Estimates, from a fitted model

compound | ML-estimated electrical resistivity [μΩ cm]
SrCo1.9Ni0.1As2 | 72
Y2Ni2In | 39.6
B₃LaNi₃ | 46.4
Bi₃Y₄ | 181
Tb₅Sn₂Bi₂ | 117
SnFe₄As₃ | 410
Cu₀.₀₆Pd₀.₉₄ | 11.6
Hf₂CF | 44.2
NiRu₃ | 13.0
SrAl₂Si₀.₀₂Ge₁.₉₈ | 93
HoSi₂Pt | 46.3
BaP2Pt2 | 66
CrPt₀.₉₉Ag₀.₀₁Ge | 673
Ni₂Ho₂BC₄ | 56
Fe₃Os | 24.9
ReGa₃Eu₂ | 182
Ag₃As | 36.2
cubic Mo₀.₇Ta₀.₃ (Im-3m) | 6.4
TiH₂Rh₂C | 77
Al₄Hf₃C₆ | 49.8
CdNd₂B₂ | 81
Fe₆Ca₂As₅ | 301
Sc₆Na₂O | 87
DyGeS | 60